# Predictions of a model fitted to DFT (not first-principles results)

Within ML-r2SCAN+rVV10 with HSE06 band edges, a vacancy on the Al sublattice (V_Al) in NaAl2InGeS3 (P-1, No. 2) (remark: further charges may be stable) is found to have a transition level above valence band (0/-1) of 0.56 eV.

Within ML-HSE06 hybrid DFT, Mg vacancy in Mg2SeS (P-6m2) (remark: further charges may be stable) is found to have a transition level above valence band (0/-1) of 0.56 eV.

Er on the W site (Er_W) in tungsten disulphide (WS2) (P63/mmc, No. 194) was studied in ML-r2SCAN+rVV10 with HSE06 band edges (remark: further charges may be stable; 4f levels left out), where its transition level above valence band (0/-1) equals 0.16 eV.

W on Sb's site in GdSbO4 (P21/c) was studied in ML-r2SCAN with HSE06 band edges (remark: further charges may be stable), where its transition level above valence band (0/-1) equals 4.33 eV.

Zr on the Y site (Zr_Y) in Y3CuGeS7 (P63, No. 173) was studied in ML-HSE06 hybrid DFT (remark: further charges may be stable), where its transition level above valence band (0/-1) equals 2.49 eV.

Interstitial P in Li3Be3As2P (Cmcm) was studied in ML-HSE06 hybrid DFT (remark: further charges may be stable), where its transition level above valence band (0/-1) equals 0.80 eV.

Pm on K's site in KPmO2 (P21/c) was studied in ML-r2SCAN with HSE06 band edges (remark: further charges may be stable; 4f levels left out), where its transition level above valence band (0/-1) equals 4.60 eV.

A vacancy on the O sublattice (V_O) in strontium pyrotantalate (Sr2Ta2O7) (C2/m, No. 12) was studied in ML-DD-RSH-CAM (remark: further charges may be stable), where its transition level above valence band (0/-1) equals 7.21 eV.